Learned estimates of DFT results for real and hypothetical materials (not calculations)

Q: What does ML-r2SCAN with HSE06 band edges give for O on N's site in Ca3HfTi2N6 (C2/m) (in the growth that favours it most) (remark: further charges may be stable)?
A: The E_form (E_F at midgap) is -0.76 eV.

Q: What does ML-r2SCAN+rVV10 with HSE06 band edges give for a vacant platinum site in triclinic RaCu3H24PtAu3 (P-1) (Δμ at the growth limit of lowest defect ΔH_f) (remark: further charges may be stable)?
A: The E_form (E_F at midgap) is 2.24 eV.

Q: What does ML-r2SCAN+rVV10 with HSE06 band edges give for lithium at the magnesium position in cubic Mg3HgTe4 (P-43m) (Δμ at the growth limit of lowest defect ΔH_f) (remark: further charges may be stable)?
A: The E_form (E_F at midgap) is 0.39 eV.

Task: estimate the ML model of the study of a defect (r2SCAN, against HSE06's band edges) result for cobalt at the germanium position in rhombohedral Ba4Zn4Ge19 (R3c) (remark: further charges may be stable).
Answer: defect formation energy (DFE) with E_F at the center of the band gap, under defect-favoring growth conditions 1.75 eV

Q: What does ML-r2SCAN with HSE06 band edges give for nickel at the gallium position in orthorhombic RuGa2 (Fddd) (Δμ at the growth limit of lowest defect ΔH_f) (remark: further charges may be stable)?
A: The E_form (E_F at midgap) is 0.64 eV.

Task: estimate the ML-r2SCAN with HSE06 band edges result for N on S's site in RuS2 (Pa-3) (in the growth that favours it most) (remark: further charges may be stable).
Answer: E_form (E_F at midgap) 3.14 eV

Q: What does ML-r2SCAN with HSE06 band edges give for a vacant sulfur site in trigonal Zn5O4S (P-31m) (Δμ at the growth limit of lowest defect ΔH_f) (remark: further charges may be stable)?
A: The E_form (E_F at midgap) is -0.40 eV.

Q: What does an ML model of the study of a defect (r2SCAN+rVV10, against HSE06's band edges) give for phosphorus at the carbon position in monoclinic C6O2F4 (P21/c) (remark: further charges may be stable)?
A: The defect formation energy (DFE) with E_F at the center of the band gap, under defect-favoring growth conditions is 2.99 eV.

Q: What does ML-r2SCAN+rVV10 with HSE06 band edges give for tantalum at the thorium position in β-ThCl4 (Δμ at the growth limit of lowest defect ΔH_f) (remark: further charges may be stable)?
A: The E_form (E_F at midgap) is 1.66 eV.

Q: What does an ML model of the study of a defect (r2SCAN, against HSE06's band edges) give for interstitial H in In3AlO6 (R-3) (remark: further charges may be stable)?
A: The defect formation energy (DFE) with E_F at the center of the band gap, under defect-favoring growth conditions is 0.06 eV.

Task: estimate the ML-r2SCAN+rVV10 with HSE06 band edges result for silicon at the boron position in orthorhombic BPS4 (I222) (Δμ at the growth limit of lowest defect ΔH_f) (remark: further charges may be stable).
Answer: E_form (E_F at midgap) 1.15 eV

Task: estimate the ML-r2SCAN with HSE06 band edges result for an oxygen-on-selenium antisite defect in tetragonal La2O2Se (I4/mmm) (Δμ at the growth limit of lowest defect ΔH_f) (remark: further charges may be stable).
Answer: E_form (E_F at midgap) 1.37 eV

Task: estimate the ML-r2SCAN+rVV10 with HSE06 band edges result for fluorine at the selenium position in rhombohedral InSe (R3m) (Δμ at the growth limit of lowest defect ΔH_f) (remark: further charges may be stable).
Answer: E_form (E_F at midgap) 1.11 eV

Q: What does ML-r2SCAN with HSE06 band edges give for zirconium at the gallium position in monoclinic Ba2MgGa2P4 (C2/m) (Δμ at the growth limit of lowest defect ΔH_f) (remark: further charges may be stable)?
A: The E_form (E_F at midgap) is 1.14 eV.

Task: estimate the ML-r2SCAN+rVV10 with HSE06 band edges result for Te vacancy in In2TeS4 (I4/m) (in the growth that favours it most) (remark: further charges may be stable).
Answer: E_form (E_F at midgap) 1.09 eV

Task: estimate the ML-r2SCAN with HSE06 band edges result for a vacant iridium site in tetragonal CuGa3Ir2Se2 (P-4m2) (Δμ at the growth limit of lowest defect ΔH_f) (remark: further charges may be stable).
Answer: E_form (E_F at midgap) 1.46 eV